Properties predicted by machine learning for possibly hypothetical materials.

monolayer SnS on Ti3C2Cl2 was studied in ML-r2SCAN+rVV10 with HSE06 band edges (remark: this method failed a lab check), where its n-type Schottky barrier equals 1.63 eV.
Within ML-r2SCAN+rVV10 with HSE06 band edges, S on F's site in BaSb2F12 (P-1) (remark: further charges may be stable) is found to have a (0/+) level relative to the valence band maximum of 3.74 eV.
The (101) surface of PrTa$_3$O$_9$ (Pnma, No. 62) (from the bulk band edges) was studied in ML-hybrid DFT (HSE06) (remark: 4f levels left out), where its ionization potential (IP) equals 7.59 eV.
La3Pd8Zn (R3m) was studied in ML-DFT (r2SCAN), where its predicted band gap equals 0.00 eV.
Y3Lu6Te15As5 (P21/m) was studied in ML-r2SCAN+rVV10, where its formation energy from the elements equals -1.18 eV atom⁻¹.
ZnTaNbO$_6$ (P2$_1$2$_1$2, No. 18) was studied in ML-hybrid DFT (HSE06), where its electronic part of the relative permittivity (ε$_{el}$) equals 4.69.
Within ML-r2SCAN, quasi-harmonic to first order, HfZr$_3$Mn$_6$Zn$_2$ (P3m1, No. 156) is found to have a mean linear thermal expansion coefficient at 300 K from r2SCAN of 11.8 ppm/K.
The Al$_{Si}$ defect in osmium sesquisilicide (Os$_2$Si$_3$) (Pbcn, No. 60) was studied in ML-DD-RSH-CAM (remark: further charges may be stable), where its (-/0) level relative to the valence band maximum equals 0.00 eV.
A (110) slab of Li2AlBi (Fm-3m, no. 225) was studied in ML-r2SCAN+rVV10, where its E$_{surf}$ equals 0.47 J/m2.
BaAgAsS3 (P21/c) was studied in ML-r2SCAN+rVV10, where its average lattice thermal conductivity κ$_L$ at 300 K without isotope scattering (Boltzmann transport equation, r2SCAN) equals 0.76 W/m-K.
bismuth oxyfluoride (BiOF) (R-3m, No. 166) was studied in ML-DFT (r2SCAN), where its effective mass (holes) equals 2.75 m0.
Within ML-DFT (r2SCAN), the (118) surface of TiPt$_5$Si (I4/mmm, No. 139) is found to have an E$_{surf}$ of 1.92 J/m2.
Within ML-r2SCAN+rVV10 with HSE06 band edges, an Ag (100) contact to monolayer WSi$_2$N$_4$ (remark: this method failed a lab check) is found to have an n-type Schottky barrier of 0.61 eV.
Within ML-HSE06 on a learned potential's paths, v$_{Ba}$ migration in barium molybdate (BaMoO$_4$) (P2/c, No. 13) (ion charge: 2, path: the easiest) is found to have an activation barrier for hopping of 1.31 eV.
Within ML-r2SCAN with HSE06 band edges, the Al$_{Sn}$ defect in Ag$_2$SnGeS$_4$ (Pmn2$_1$, No. 31) (remark: further charges may be stable) is found to have a (-/0) level relative to the valence band maximum of 1.26 eV.
Within ML-DFT (r2SCAN), a dilute Al impurity in α-chromium is found to have a solution energy referenced to the solute's elemental chemical potential of -0.40 eV.